C₂H₄N₈O₆ (P1̄) by ML-r2SCAN+rVV10 -> mean electron mass 11.4 m_e
C₉H₉NO₅S (P1̄), N_S + S_N antisite pair, charge: 0 by ML-r2SCAN -> energy to exchange two nearby atoms 3.35 eV